README: all listed values are machine-learned estimates of what the stated method would give and should not be cited as calculations or measurements. Some random noise has been added.

The ML-estimated HSE06 data give the interstitial binding energy (relative to the existing neutral cluster and a distant neutral interstitial, positive if bound) for Cl at an interstitial site bound to a monovacancy with three Sn substituted in its first shell in Si (Fd-3m) as 2.6 eV.
For interstitial Cu at the interface of Si(001) with an overlayer of amorphous Tb2O3 (remark: an idealized interface; a learned potential made the glass), the interface segregation energy (lowest-energy interface site minus semiconductor bulk site) expected from ML-estimated r2SCAN is about -0.89 eV.
The value we adopt for the ML-estimated HSE06 sequential binding energy (energy with which the preformed neutral cluster holds one further neutral interstitial) of one O atom in an interstitial position trapped by the vacancy-dopant cluster Ga2V in germanium is 2.4 eV.
Method: ML-estimated r2SCAN+rVV10; property: relaxed separation energy per unit area; structure: Cu(111)/MgF2(110) (rutile structure) with 6.7 P atoms per square nanometre between film and substrate (remark: this method failed a lab check: a work of adhesion's change between two substrates); value: about 0.7 J/m².
Here the pair binding strength (energy by which the neutral pair lies below its separate neutral constituents) for C on the O sublattice paired with interstitial S at nearest-neighbour distance in β-Ga2O3 is given by ML-estimated HSE06 as 1.8 eV.
Question: For the nearest-neighbour configuration of Bi on the Zn sublattice and an interstitial W atom in zinc-blende ZnTe (remark: all defects neutral), what is the pair binding energy in ML-estimated HSE06? Answer: about 0.6 eV.
Entry for the first-neighbour pair formed by substitutional Br on the Se site and the Be-on-W substitution in bulk 2H-WSe2: ML-estimated HSE06 pairing energy (isolated neutral defects minus neutral pair, positive if bound) = 2.0 eV.
The entry for the 1NN complex of the W_i defect with Pd at a site normally held by Si in SiGe, ordered as zinc blende (the real alloy is random) records the ML-estimated HSE06 defect binding energy (pair and separate parts all uncharged, positive means bound) as about 1.8 eV.
Within the ML-estimated HSE06 approximation, the defect-defect binding energy for zinc-blende CdTe with interstitial Ti sitting right next to Al at an interstitial site (remark: all defects neutral) takes the value 1.6 eV.
Modelling SnO (P4/nmm) in which the O vacancy has captured a single Mn interstitial with ML-estimated HSE06, one finds that the neutral binding energy (referenced to the two isolated neutral defects, positive if pairing is favoured) is 0.69 eV.
In the case of Rh(111)/α-cristobalite-type SiO2(101) with H at 12.2 atoms per nm² between film and substrate (remark: this method failed a lab check: a work of adhesion's change between two substrates), the work of separation from ML-estimated r2SCAN+rVV10 is about 0.49 J/m2.
For Cu(111) in contact with LaScO3(100) (orthorhombic perovskite structure) across an interface containing 0.62 ML of C (remark: not checked against measurements), the work of separation expected from ML-estimated r2SCAN is 0.7 J/m².
